Output of a DFT surrogate for real and hypothetical materials

Compound  Symmetry  System  Theory  Remark  Result
C21 N1 Re10 Tc4 Ti3  Pnnm  -  ML-DFT (r2SCAN)  -  energy of formation -0.16 eV/atom
As1 Mg1 P1 Si1  Cc  point defect V_P  ML-r2SCAN with HSE06 band edges  further charges may be stable  transition level above valence band (+1/0) 0.92 eV
Al0.59Si0.3Ta0.11O1.76 glass  -  -  ML-DFT (r2SCAN)  a learned potential made the glass  estimated gap with tail states 4.04 eV
In0.25Al0.75P0.3125Sb0.6875/Ga0.125Al0.875Sb heterostructure (substrate: Al0.5625Ga0.4375Sb(001))  -  -  ML-HSE06+SOC  this method failed a lab check  electron barrier from the first layer into the second 0.28 eV
Am1 O4 Rb4(31-1) slab  C2/m  -  ML-DFT-PBEsol  -  surface energy 0.25 J/m2
scandium antimonide/silicon(110) interface, with Al segregated at the interface  -  -  ML-DFT (r2SCAN)  -  interface energy 0.88 J/m²
crystalline Nb3ZrN4 on amorphous ZrO2  -  -  ML-DFT (r2SCAN)  a learned potential made the glass  unrelaxed work of separation 2.32 J/m²
Co1 Fe1 Li4 S4(0001) slab  P3m1  -  ML-r2SCAN+rVV10  -  surface energy 0.39 J/m2
Fm-3m ScSb(100) on P63/mmc MoSe2(0001)  -  -  ML-r2SCAN+rVV10 with HSE06 band edges  this method failed a lab check  electron barrier 0.40 eV
BaTi0.25Hf0.75O3/Pb0.5Sr0.5TiO3 heterostructure (substrate: Ba0.5Pb0.5Hf0.25Sn0.75O3(001))  -  -  an ML model of a dielectric-dependent hybrid+SOC  this method failed a lab check  hole barrier from the first layer into the second -0.99 eV
Nb0.76Si0.24O2.38 glass  -  -  ML-r2SCAN+rVV10  a learned potential made the glass  Young's modulus 61 GPa
K1 Se2 Y1  R-3m  point defect K_i  ML-r2SCAN+rVV10 with HSE06 band edges  further charges may be stable  transition level above valence band (+1/0) 2.73 eV
amorphous Si17Ga12S37Te34  -  -  ML-hybrid DFT (HSE06)  a learned potential made the glass  estimated gap without tail states 1.88 eV
PdBi2/InGaP2(001) interface  -  -  ML-DFT (r2SCAN)  -  interface energy 0.64 J/m²
Au5 Bi1 Mg4  P4/mmm  Au–Bi exchange defect, charge: 0  ML-DFT (r2SCAN)  -  energy to exchange two nearby atoms 0.30 eV
Ba0.5Pb0.5TiO3/KTaO3 on K0.5Na0.5TaO3(001)  -  -  an ML model of a dielectric-dependent hybrid+SOC  this method failed a lab check  electron barrier from the first layer into the second 0.23 eV
Br1 In1 K2 S2(112) slab  I-4m2  -  ML-r2SCAN+rVV10  -  surface energy 0.39 J/m2
MnCo3Ir12  P-3m1  Co and Ir on each other's sites, charge: 0  ML-DFT (r2SCAN)  -  energy to exchange two nearby atoms -0.22 eV
Fe1 Ga1 Ru2(210) slab  Fm-3m  -  ML-DFT (r2SCAN)  -  surface energy 2.69 J/m2
amorphous Si94Sc6 oxynitride with 9% N  -  -  an ML model of a learned potential  -  density 2.35 g/cm³
platinum ditelluride/germanium(100) interface  -  -  ML-r2SCAN with HSE06 band edges  this method failed a lab check  electron barrier 0.57 eV
Cu1 O4 W1  P2/c  -  ML-PBEsol+U  -  static permittivity 17.5
bilayer PbF4  -  -  ML-r2SCAN+rVV10  this method failed a lab check  work of separation 0.437 J/m²
bilayer Nb3LuSe8  -  -  ML-r2SCAN+rVV10  this method failed a lab check  work of separation 0.347 J/m²
Cd1 O8 Re2  P-3m1  point defect C_Re, Δμ at the growth limit of lowest defect ΔH_f  ML-r2SCAN with HSE06 band edges  further charges may be stable  formation energy with Fermi level in mid gap 2.92 eV
Co1 Ge1 Ni1  Pnma  point defect V_Ni^0, Ni-rich limit  ML-DFT (r2SCAN)  -  defect formation energy 0.61 eV
Si0.45Al0.33Y0.13Zn0.09O1.68 glass  -  -  ML-r2SCAN+rVV10  a learned potential made the glass  Young's modulus 92 GPa
K2La(NO3)5·2H2O  Fdd2  -  ML-r2SCAN, quasi-harmonic to first order  -  mean linear thermal expansion at 300 K by r2SCAN 27.1 10⁻⁶/K
In0.5Ga0.5As0.75Sb0.25/In0.5Al0.25Ga0.25As0.9375Sb0.0625 heterostructure (substrate: InP(001))  -  -  ML-HSE06+SOC  this method failed a lab check  hole barrier from the first layer into the second 0.37 eV
InAl3P4  P-43m  -  ML-DFT (r2SCAN)  -  bulk modulus 85 GPa
amorphous zirconia with an IrRu overlayer  -  -  ML-DFT (r2SCAN)  a learned potential made the glass; this method failed a lab check  effective work function 4.62 eV
Ni2 Pt1 Sn1(111) slab  P4/mmm  -  ML-RPBE  -  adsorption energy of OH by RPBE 0.20 eV